{"formula": "Al2O3 with a crystalline MoFe overlayer, interfacial oxygen 2 nm⁻²", "xc": "ML-DFT (r2SCAN)", "remark": "a learned potential made the glass", "unrelaxed Wad [J m-2]": 2.2}
{"formula": "ZrO2 with a crystalline MoNbN2 overlayer, interfacial oxygen 7 nm⁻²", "xc": "ML-DFT (r2SCAN)", "remark": "a learned potential made the glass", "unrelaxed Wad [J m-2]": 4.0}
{"formula": "HfO2 with a crystalline Nb3YN4 overlayer, interfacial oxygen 2 nm⁻²", "xc": "ML-DFT (r2SCAN)", "remark": "a learned potential made the glass", "unrelaxed Wad [J m-2]": 3.7}
{"formula": "Al2O3 with a crystalline WZrC2 overlayer, interfacial oxygen 4.5 nm⁻²", "xc": "ML-DFT (r2SCAN)", "remark": "a learned potential made the glass", "unrelaxed Wad [J m-2]": 2.3}